Rough figures, taken from calculations and perturbed at random

β-Ga2O3 (C2/m), sulfur replacing oxygen neighboring sulfur replacing oxygen by approximate HSE06 → association energy (neutral defects, positive = bound) 0.08 eV
sapphire (Al2O3), carbon replacing oxygen neighboring calcium replacing aluminum by approximate HSE06 → association energy ((C(O)–Ca(Al))^-2 formed from C(O)^-1 + Ca(Al)^-1, positive = bound) -0.74 eV
gallium nitride (GaN), aluminum replacing gallium neighboring fluorine replacing nitrogen by approximate HSE06 → association energy (neutral defects, positive = bound) 0.18 eV
β-Si3N4 (P63/m), Mg on Si's site next to interstitial H by approximate HSE06 → association energy ((Mg(Si)–H(i))^0 formed from Mg(Si)^-1 + H(i)^+1, positive = bound) 1.27 eV
cadmium telluride (CdTe), gallium replacing cadmium neighboring indium replacing cadmium by approximate HSE06 → association energy (neutral defects, positive = bound) -0.32 eV
gallium antimonide (GaSb), silicon replacing antimony neighboring a gallium monovacancy by approximate HSE06 (remark: Si_Sb–v_Ga can rearrange into a lower defect) → association energy ((Si(Sb)–V(Ga))^-3 formed from Si(Sb)^-1 + V(Ga)^-2, positive = bound) -0.69 eV
zinc-blende GaAs (F-43m), Zn on Ga's site next to interstitial H by approximate HSE06 → association energy ((Zn(Ga)–H(i))^0 formed from Zn(Ga)^-1 + H(i)^+1, positive = bound) 0.35 eV
4H-SiC (P63mc), gallium replacing silicon neighboring a carbon monovacancy by approximate HSE06 → association energy ((Ga(Si)–V(C))^0 formed from Ga(Si)^-1 + V(C)^+1, positive = bound) 1.88 eV
hafnium zirconium oxide (HfZrO4) (Pc), carbon replacing oxygen neighboring titanium replacing hafnium, ordered arrangement of the alloy atoms by approximate HSE06 → association energy ((C(O)–Ti(Hf))^+2 formed from C(O)^+2 + Ti(Hf)^0, positive = bound) 1.47 eV
zinc-blende SiGe, boron replacing germanium neighboring a fluorine interstitial, ordered arrangement of the alloy atoms by approximate HSE06 (remark: B_Ge–F_i can rearrange into a lower defect; F_i can rearrange into a lower defect) → association energy (EF at the CBM, positive = bound) -0.31 eV
zinc oxide (ZnO), fluorine replacing oxygen neighboring gallium replacing zinc by approximate HSE06 → association energy ((F(O)–Ga(Zn))^+2 formed from F(O)^+1 + Ga(Zn)^+1, positive = bound) -1.15 eV
alpha-quartz GeO2, nitrogen replacing oxygen neighboring yttrium replacing germanium by approximate HSE06 (remark: N_O–Y_Ge can rearrange into a lower defect; Y_Ge can rearrange into a lower defect) → association energy ((N(O)–Y(Ge))^0 formed from N(O)^0 + Y(Ge)^0, positive = bound) 1.38 eV